Crystal	Symmetry	Theory	Heat of formation [eV per atom]
Y₃Rh₄In	R-3m	ML-DFT-r2SCAN	-0.84